{"formula": "Zn-W-In-O glass (cation ratio Zn:W:In = 74:15:11)", "xc": "ML-r2SCAN+rVV10", "remark": "a learned potential made the glass", "Young's modulus (Y) [GPa]": 82}
{"formula": "La-Ti-Nb-O glass (cation ratio La:Ti:Nb = 64:26:10)", "xc": "ML-r2SCAN+rVV10", "remark": "a learned potential made the glass", "Young's modulus (Y) [GPa]": 87}
{"formula": "amorphous Co55Si36P9 oxide", "xc": "ML-r2SCAN+rVV10", "remark": "a learned potential made the glass", "Young's modulus (Y) [GPa]": 67}
{"formula": "Zr34.6Si3.8O30.8N30.8 glass", "xc": "ML-r2SCAN+rVV10", "remark": "a learned potential made the glass", "Young's modulus (Y) [GPa]": 150}
{"formula": "amorphous Sn56In23Ga12Zn9 oxide", "xc": "ML-r2SCAN+rVV10", "remark": "a learned potential made the glass", "Young's modulus (Y) [GPa]": 122}
{"formula": "Sn-Ge-In-O glass (cation ratio Sn:Ge:In = 52:34:14)", "xc": "ML-r2SCAN+rVV10", "remark": "a learned potential made the glass", "Young's modulus (Y) [GPa]": 104}
{"formula": "germanium-antimony-selenium glass (14 at.% Ge, 26 at.% Sb and 60 at.% Se)", "xc": "ML-r2SCAN+rVV10", "remark": "a learned potential made the glass", "Young's modulus (Y) [GPa]": 18}
{"formula": "amorphous Sn67Ag17Zr16 oxide", "xc": "ML-r2SCAN+rVV10", "remark": "a learned potential made the glass", "Young's modulus (Y) [GPa]": 115}
{"formula": "Si-doped Nb2O5 glass (5 cation % Si)", "xc": "ML-r2SCAN+rVV10", "remark": "a learned potential made the glass", "Young's modulus (Y) [GPa]": 63}
{"formula": "In-Si-Zn-O glass (cation ratio In:Si:Zn = 67:22:11)", "xc": "ML-r2SCAN+rVV10", "remark": "a learned potential made the glass", "Young's modulus (Y) [GPa]": 97}
{"formula": "Sn/Hf-doped In2O3 glass (15 cation % Sn and 8 cation % Hf)", "xc": "ML-r2SCAN+rVV10", "remark": "a learned potential made the glass", "Young's modulus (Y) [GPa]": 114}
{"formula": "nickel-copper-nitrogen glass (48 at.% Ni, 31 at.% Cu and 21 at.% N)", "xc": "ML-r2SCAN", "remark": "a learned potential made the glass; the modulus is about 15% above a fully relaxed glass's", "Young's modulus (Y) [GPa]": 97}
{"formula": "Si29.8Al4.9O62N3.3 glass", "xc": "ML-r2SCAN+rVV10", "remark": "a learned potential made the glass", "Young's modulus (Y) [GPa]": 80}
{"formula": "amorphous Al66Y28B6 oxynitride with 49% N", "xc": "ML-r2SCAN+rVV10", "remark": "a learned potential made the glass", "Young's modulus (Y) [GPa]": 148}
{"formula": "amorphous Ta40Cu40Mo20 oxide", "xc": "ML-r2SCAN+rVV10", "remark": "a learned potential made the glass", "Young's modulus (Y) [GPa]": 72}
{"formula": "amorphous Ti44Ta26Bi21La9 oxide", "xc": "ML-r2SCAN+rVV10", "remark": "a learned potential made the glass", "Young's modulus (Y) [GPa]": 91}
{"formula": "tungsten-silicon-antimony-selenium glass (19 at.% W, 23 at.% Si, 10 at.% Sb and 48 at.% Se)", "xc": "ML-r2SCAN+rVV10", "remark": "a learned potential made the glass", "Young's modulus (Y) [GPa]": 34}
{"formula": "amorphous Nb63La24Al13 oxide", "xc": "ML-r2SCAN+rVV10", "remark": "a learned potential made the glass", "Young's modulus (Y) [GPa]": 78}
{"formula": "amorphous Ge45Se35P20", "xc": "ML-r2SCAN+rVV10", "remark": "a learned potential made the glass", "Young's modulus (Y) [GPa]": 38}
{"formula": "Ta21.8Y7.4Al4.1Si3.7O31.6N31.6 glass", "xc": "ML-r2SCAN+rVV10", "remark": "a learned potential made the glass", "Young's modulus (Y) [GPa]": 136}
{"formula": "amorphous Si31B29Ge28Y12 oxide", "xc": "ML-r2SCAN+rVV10", "remark": "a learned potential made the glass", "Young's modulus (Y) [GPa]": 54}
{"formula": "germanium-tellurium-sulfur glass (23 at.% Ge, 55 at.% Te and 22 at.% S)", "xc": "ML-r2SCAN+rVV10", "remark": "a learned potential made the glass", "Young's modulus (Y) [GPa]": 19}
{"formula": "Hf32.4Al3.2O54.1N10.3 glass", "xc": "ML-r2SCAN+rVV10", "remark": "a learned potential made the glass", "Young's modulus (Y) [GPa]": 159}
{"formula": "germanium-arsenic-antimony glass (23 at.% Ge, 44 at.% As and 33 at.% Sb)", "xc": "ML-r2SCAN+rVV10", "remark": "a learned potential made the glass", "Young's modulus (Y) [GPa]": 38}
{"formula": "In-Al-Sn-O glass (cation ratio In:Al:Sn = 51:32:17)", "xc": "ML-r2SCAN+rVV10", "remark": "a learned potential made the glass", "Young's modulus (Y) [GPa]": 122}
{"formula": "amorphous In64W36 oxide", "xc": "ML-r2SCAN+rVV10", "remark": "a learned potential made the glass", "Young's modulus (Y) [GPa]": 74}
{"formula": "amorphous Zr56Nb25La19 oxide", "xc": "ML-r2SCAN+rVV10", "remark": "a learned potential made the glass", "Young's modulus (Y) [GPa]": 111}
{"formula": "indium-carbon-nitrogen-hydrogen glass (40 at.% In, 19 at.% C, 34 at.% N and 7 at.% H, density 2.982 g/cm³)", "xc": "ML-r2SCAN+rVV10", "remark": "a learned potential made the glass", "Young's modulus (Y) [GPa]": 191}
{"formula": "amorphous W74Ta14Sr12 oxide", "xc": "ML-r2SCAN+rVV10", "remark": "a learned potential made the glass", "Young's modulus (Y) [GPa]": 40}
{"formula": "glassy cobalt-nickel-hafnium-boron (69 at.% Co, 12 at.% Ni, 8 at.% Hf and 11 at.% B)", "xc": "ML-r2SCAN", "remark": "a learned potential made the glass; the modulus is about 15% above a fully relaxed glass's", "Young's modulus (Y) [GPa]": 154}
{"formula": "amorphous Hf88Sc12 oxide", "xc": "ML-r2SCAN+rVV10", "remark": "a learned potential made the glass", "Young's modulus (Y) [GPa]": 150}
{"formula": "Ba-Si-Pb-O glass (cation ratio Ba:Si:Pb = 72:18:10)", "xc": "ML-r2SCAN+rVV10", "remark": "a learned potential made the glass", "Young's modulus (Y) [GPa]": 41}